## silver (001) deposited on ZrO2-terminated barium zirconate (001)
ML-r2SCAN+rVV10 with HSE06 band edges results
electron barrier: 1.6 eV

## palladium (111) deposited on vanadium pentoxide (001)
ML-r2SCAN+rVV10 with HSE06 band edges results
electron barrier: 0.5 eV

## iridium (111) deposited on beryllium oxide (10−10)
ML-r2SCAN+rVV10 with HSE06 band edges results
electron barrier: 6.0 eV

## cobalt (0001) deposited on lanthanum indate (010)
ML-r2SCAN+rVV10 with HSE06 band edges results
electron barrier: 1.8 eV